| Crystal | Method | Remark | Work of adhesion (W_ad) [J m-2] |
|---|---|---|---|
| bilayer YPS4 | ML-r2SCAN+rVV10 | this method failed a lab check | 0.22 |
| NbOsTe4 homobilayer | ML-r2SCAN+rVV10 | this method failed a lab check | 0.37 |
| W2NiCl10 homobilayer | ML-r2SCAN+rVV10 | this method failed a lab check | 0.22 |
| PbBi2S4 homobilayer | ML-r2SCAN+rVV10 | this method failed a lab check | 0.28 |
| PtSe2(H2O)2 homobilayer | ML-r2SCAN+rVV10 | this method failed a lab check | 0.46 |
| VCu2S4 homobilayer | ML-r2SCAN+rVV10 | this method failed a lab check | 0.32 |
| CsHg5Cl11 homobilayer | ML-r2SCAN+rVV10 | this method failed a lab check | 0.38 |
| GaOI homobilayer | ML-r2SCAN+rVV10 | this method failed a lab check | 0.23 |
| bilayer Na2Hf(OH)6 | ML-r2SCAN+rVV10 | this method failed a lab check | 0.46 |
| CaHBr homobilayer | ML-r2SCAN+rVV10 | this method failed a lab check | 0.28 |
| TaSe2Br2 homobilayer | ML-r2SCAN+rVV10 | this method failed a lab check | 0.23 |
| NbTe3 homobilayer | ML-r2SCAN+rVV10 | this method failed a lab check | 0.41 |
| PdCl2 homobilayer | ML-r2SCAN+rVV10 | this method failed a lab check | 0.26 |
| ZrTiSe4 homobilayer | ML-r2SCAN+rVV10 | this method failed a lab check | 0.31 |
| TaIrTe5 homobilayer | ML-r2SCAN+rVV10 | this method failed a lab check | 0.37 |
| Pb2As2S5 homobilayer | ML-r2SCAN+rVV10 | this method failed a lab check | 0.31 |
| bilayer AlS | ML-r2SCAN+rVV10 | this method failed a lab check | 0.23 |
| bilayer ZrTeO | ML-r2SCAN+rVV10 | this method failed a lab check | 0.31 |
| TaTe2I2 homobilayer | ML-r2SCAN+rVV10 | this method failed a lab check | 0.24 |
| ZrTeSe homobilayer | ML-r2SCAN+rVV10 | this method failed a lab check | 0.29 |
| YAgAs2Se6 homobilayer | ML-r2SCAN+rVV10 | this method failed a lab check | 0.27 |
| CaSbTe3 homobilayer | ML-r2SCAN+rVV10 | this method failed a lab check | 0.32 |
| GeO homobilayer | ML-r2SCAN+rVV10 | this method failed a lab check | 0.44 |
| TaFeTe3 homobilayer | ML-r2SCAN+rVV10 | this method failed a lab check | 0.33 |